Estimates, from a fitted model

# ML-estimated phononic thermal conductivity [W/(m K)]; ML-estimated point of fusion [K]; ML-estimated Young's modulus [GPa]; ML-estimated thermal conductivity λ [W/mK]; ML-estimated maximum zone-centre phonon frequency [cm⁻¹]
Ga0.9B0.1N | 54, 1989, 294, 18.2, 831
ZrCo<sub>0.5</sub>Ir<sub>0.5</sub>Sb | 10, 1987, 198, 9.5, 240
ZrCoGe | 8, 1867, 226, 7.1, 300
HoSiSb2P3 | 3.3, 1155, 75, 6.3, 475
AgIn0.15Al0.85Te2 | 0.9, 1086, 44.4, 0.83, 321
SrBi<sub>2</sub>Mo<sub>2</sub> (P-3m1, trigonal) | 2.8, 1342, 76, 3.64, 232
Na<sub>4</sub>Nb<sub>9</sub>As<sub>6</sub>O<sub>39</sub> (P2<sub>1</sub>2<sub>1</sub>2, orthorhombic) | 2.3, 1339, 105, 2.41, 1020
Pr3AuBi5 | 1.2, 1373, 68, 8.8, 140
FeLuSn | 4.4, 1560, 121, 4.59, 224
Yb<sub>0.94</sub>Fe<sub>4</sub>Sb<sub>11.4665</sub>N<sub>0.6035</sub> | 1.3, 1112, 128, 1.51, 342
GdAsTi | 6.8, 2055, 119, 7.7, 254
Na<sub>2</sub>CoTe<sub>2</sub> | 1.4, 941, 26.1, 1.29, 240
Ag<sub>2</sub>Ga<sub>0.03</sub>Ge<sub>0.97</sub>Li<sub>3</sub> | 1.6, 913, 66, 36.0, 367
ordered SnTe<sub>0.5</sub>Se<sub>0.5</sub> | 0.9, 974, 44.1, 0.97, 118
TeSZr | 3.3, 1631, 53, 3.45, 319
Sr(BeSb)<sub>2</sub> | 7.3, 1512, 77, 6.7, 468